Properties predicted by machine learning (not calculations).

| compound | space group | system | theory | result |
|---|---|---|---|---|
| La3RhPd | P-1 | - | ML-r²SCAN | RMS Fermi velocity 2.9 ×10⁵ m/s |
| Ti5PoS5 | C2/m | - | ML-r²SCAN | CIELAB lightness L* 67 |
| Cs3AgC4N20O8 | P-1 | at a temperature of 300 K | ML-r²SCAN+rVV10 | tunnelling contribution as a percentage of thermal conductivity 37 |
| Na6Si10O23 | C2/c | neutral O vacancy, O-rich limit | ML-r²SCAN | total moment difference (final − initial) 0.0 μ_B |